Task: estimate the ML-r²SCAN+U result for Co₂Pt₃O₈ (space group C2/m).
Answer: effective mass of holes 3.7 mₑ

Task: estimate the ML-hybrid DFT (HSE06) result for RbPt(HF₂)F₄ (space group C2).
Answer: estimated E_gap 4.56 eV

Q: What does ML-r²SCAN+rVV10 with HSE06 band edges give for a film of Ti₅Si₄(001) [P4₁2₁2] on HfO₂(10-1) [P2₁/c] (remark: this method failed a lab check)?
A: The n-type barrier height is 1.49 eV.

Q: What does ML-DFT (r2SCAN) give for amorphous Si60Al25Mg15 oxide (remark: a learned potential made the glass)?
A: The low-frequency dielectric constant is 5.51.

Q: What does ML-DFT (r2SCAN) give for the VSi₂/InAlP₂(001) interface?
A: The specific interface energy γ_i is 1.49 J/m².

Q: What does ML-r²SCAN+rVV10 with HSE06 band edges give for the interface between Nb(110) and MgWO₄(010) (wolframite structure)?
A: The n-type barrier height is 0.51 eV.

Q: What does ML-r²SCAN+rVV10 give for a Cr(110) contact to monolayer phosphorene?
A: The unrelaxed work of adhesion is 5.05 J/m².

Q: What does ML-r²SCAN+rVV10 give for monolayer InSe on Ti3C2Cl2?
A: The unrelaxed work of adhesion is 0.22 J/m².

Task: estimate the ML-RPBE result for a (1 0 0) slab of CaNiPt₃ (space group I4mm).
Answer: energy of hydrogen adsorption with the revised Perdew–Burke–Ernzerhof (RPBE) functional -0.53 eV

Task: estimate the ML-r²SCAN with HSE06 band edges result for a gallium substitutional in Ge (space group P6₃/mmc) (remark: further charges may be stable).
Answer: transition level ε(0/1−) measured from the VBM 0.03 eV

Q: What does ML-DFT (r2SCAN) give for Ni₃Os₇Se₂₀ (space group I4/mcm)?
A: The modulus of rigidity (G) is 69 GPa.

Task: estimate the ML-hybrid DFT (HSE06) result for C₄H₇N₉ (space group P2₁/c).
Answer: estimated E_gap 4.66 eV

Q: What does ML-DFT (r2SCAN) give for CdZr₂O₂ (space group I4/mmm)?
A: The plasma frequency ω_p is 3.81 eV.

Task: estimate the ML-r²SCAN and r²SCAN+rVV10 result for Sb8Se3Te9 (space group P21212).
Answer: electronic part of the relative permittivity (ε_el) 24.1

Task: estimate the ML-r²SCAN+rVV10 result for the interface between CuAu(101) and TiSi-ended Ti₅Si₃(0001) (Mn5Si3 structure) (remark: this method failed a lab check).
Answer: ideal work of separation 2.92 J/m²

Task: estimate the ML-r²SCAN+rVV10 result for Y₂SiO₅(20-1) [C2/c] on a Pr₂O₃(0001) [P-3m1] substrate (remark: this method failed a lab check).
Answer: ideal work of separation 1.52 J/m²

Q: What does ML-r²SCAN+rVV10 give for a (1 1 0) slab of LaZr₂Sb (space group P4₂/mmc)?
A: The E_surf is 1.24 J/m².

Q: What does ML-DFT (r2SCAN) give for a neutral N vacancy in Ce6Y5Am3N13 (space group Pca21) (N-rich)?
A: The defect formation energy is 2.86 eV.

Q: What does ML-RPBE give for the (001) surface of Mn3Ni (space group Immm)?
A: The energy of hydrogen adsorption with the revised Perdew–Burke–Ernzerhof (RPBE) functional is -0.50 eV.

Q: What does an ML model of a dielectric-dependent hybrid + spin-orbit coupling give for the junction between BaSnO₃ and LaInO₃, coherently strained to (001)-oriented BiScO₃ (remark: this method failed a lab check)?
A: The electron barrier from the first layer into the second layer is 2.18 eV.

Task: estimate the ML-r²SCAN+rVV10 with HSE06 band edges result for a rubidium vacancy defect in RbCrTe₂ (space group R-3m) (in the growth that favours it most) (remark: further charges may be stable).
Answer: formation energy ΔE_f with the Fermi level at the center of the bandgap -0.03 eV

Q: What does an ML model of a dielectric-dependent hybrid + spin-orbit coupling give for the junction between β-AlIn₀.₂₅Ga₀.₇₅O₃ and β-Al₁.₅In₀.₂₅Ga₀.₂₅O₃, coherently strained to (−201)-oriented β-Al₀.₅In₀.₂₅Ga₁.₂₅O₃ (remark: this method failed a lab check)?
A: The electron barrier from the first layer into the second layer is 0.36 eV.

Task: estimate the ML model of a dielectric-dependent hybrid + spin-orbit coupling result for the junction between β-Al₁.₂₅In₀.₅Ga₀.₂₅O₃ and β-AlIn₀.₂₅Ga₀.₇₅O₃, coherently strained to (−201)-oriented β-Al₀.₇₅In₀.₅Ga₀.₇₅O₃ (remark: this method failed a lab check).
Answer: electron barrier from the first layer into the second layer -0.10 eV

Q: What does ML-DFT (r2SCAN) give for a (1 0 2) slab of Al₂SbP (space group I-42d) (from the bulk band edges)?
A: The E_vac − E_VBM is 5.45 eV.